Approximate values from a learned model.

Compound	Theory	Remark	E_form [eV atom⁻¹]
amorphous Si61Ru39 oxide	ML-r2SCAN	a learned potential made the glass	-2.49
a-Mg0.52Si0.37La0.11O1.425	ML-r2SCAN	a learned potential made the glass	-3.04
amorphous Sb56Ta44 oxide	ML-r2SCAN	a learned potential made the glass	-2.22
amorphous Ge27As22S51	ML-r2SCAN+D3	a learned potential made the glass	-0.15
a-Ge0.38Sb0.22Te0.23Se0.17	ML-r2SCAN+D3	a learned potential made the glass	0.01
a-Ti0.69Si0.31O2	ML-r2SCAN	a learned potential made the glass	-2.90
amorphous Si65Ti19Ta16 oxynitride with 24% N	ML-r2SCAN	a learned potential made the glass	-2.42
a-Si0.48Al0.33W0.1Ti0.09O1.935	ML-r2SCAN	a learned potential made the glass	-2.91
a-Al0.65Si0.22Y0.13O1.61	ML-r2SCAN	a learned potential made the glass	-3.17
amorphous Si70Al18Ti12 oxide	ML-r2SCAN	a learned potential made the glass	-2.96
a-Si0.48Al0.41Ta0.11O1.85	ML-r2SCAN	a learned potential made the glass	-2.98
a-Si0.73Al0.17Y0.1O1.865	ML-r2SCAN	a learned potential made the glass	-3.03
a-Si0.39Sb0.14Se0.47	ML-r2SCAN+D3	a learned potential made the glass	-0.19
amorphous Si80Al20 oxynitride with 19% N	ML-r2SCAN	a learned potential made the glass	-2.52
a-Al0.53La0.3Ta0.17O1.67	ML-r2SCAN	a learned potential made the glass	-3.32
a-Sb0.14Te0.86	ML-r2SCAN+D3	a learned potential made the glass	0.07
amorphous magnesium silicon titanium oxynitride (Si/(Mg+Si+Ti) = 0.37, Ti/(Mg+Si+Ti) = 0.06, N/(N+O) = 0.09)	ML-r2SCAN	a learned potential made the glass	-2.77
amorphous aluminum tantalum oxynitride (Ta/(Al+Ta) = 0.16, N/(N+O) = 0.23)	ML-r2SCAN	a learned potential made the glass	-2.59
a-As0.14Sb0.86	ML-r2SCAN+D3	a learned potential made the glass	-0.01
a-Sb0.08Se0.28S0.64	ML-r2SCAN+D3	a learned potential made the glass	0.05
amorphous S37As19Si14Se30	ML-r2SCAN+D3	a learned potential made the glass	-0.26
amorphous Ge17Sb9Te74	ML-r2SCAN+D3	a learned potential made the glass	0.07
amorphous tellurium lanthanum titanium oxynitride (La/(Te+La+Ti) = 0.43, Ti/(Te+La+Ti) = 0.05, N/(N+O) = 0.4)	ML-r2SCAN	a learned potential made the glass	-1.77
amorphous Ge30Sb13Ga11S35Te11	ML-r2SCAN+D3	a learned potential made the glass	-0.19
amorphous Ge19Si16As9Te33S23	ML-r2SCAN+D3	a learned potential made the glass	-0.14
amorphous silicon lanthanum oxynitride (La/(Si+La) = 0.04, N/(N+O) = 0.1)	ML-r2SCAN	a learned potential made the glass	-2.71
a-Ge0.47Si0.13Se0.4	ML-r2SCAN+D3	a learned potential made the glass	-0.08
a-Al0.38Mg0.33Si0.29O1.48	ML-r2SCAN	a learned potential made the glass	-3.00
a-Ga0.14Ge0.37Se0.49	ML-r2SCAN+D3	a learned potential made the glass	-0.23
amorphous Si78La22 oxynitride with 22% N	ML-r2SCAN	a learned potential made the glass	-2.63
amorphous Ga15Sb18Se46S21	ML-r2SCAN+D3	a learned potential made the glass	-0.30
amorphous Mg5Ga3Se80Te12	ML-r2SCAN+D3	a learned potential made the glass	-0.03